La8VSe3As4 in R-3m | ML-r²SCAN | Poisson's coefficient ν 0.264